Values estimated by a neural network.

crystal  symmetry  theory  resistivity times mean free path [×10⁻¹⁶ Ω m²]
monoclinic Sr3Ni2Sn4  #12  ML-r2SCAN  25.9